# Approximate values from a learned model for known or invented materials (not simulated directly)

Crystal; Theory; Remark; E [GPa]
amorphous Pb57Co43 oxynitride with 36% N; ML-r2SCAN+rVV10; a learned potential made the glass; 41
amorphous 77.3TiO2·22.7B2O3; ML-r2SCAN+rVV10; a learned potential made the glass; 90
a-Ta0.75Nb0.25ON; ML-r2SCAN+rVV10; a learned potential made the glass; 137
amorphous 72.3SiO2·21.3ZrO2·6.4Al2O3; ML-r2SCAN+rVV10; a learned potential made the glass; 72
a-Al0.47B0.32Si0.21O0.721N0.59; ML-r2SCAN+rVV10; a learned potential made the glass; 150
amorphous 88.3HfO2·11.7Al2O3; ML-r2SCAN+rVV10; a learned potential made the glass; 154
amorphous Si67B33 oxynitride with 11% N; ML-r2SCAN+rVV10; a learned potential made the glass; 60
amorphous As13Ga8Se79; ML-r2SCAN+rVV10; a learned potential made the glass; 15
amorphous Ge39Zn34Sn22Al5 oxide; ML-r2SCAN+rVV10; a learned potential made the glass; 92
a-La0.47Hf0.38B0.15O0.81N0.587; ML-r2SCAN+rVV10; a learned potential made the glass; 94
amorphous 63ZnO·37TeO2; ML-r2SCAN+rVV10; a learned potential made the glass; 60
amorphous 81SnO2·14.3In2O3·4.8Al2O3; ML-r2SCAN+rVV10; a learned potential made the glass; 126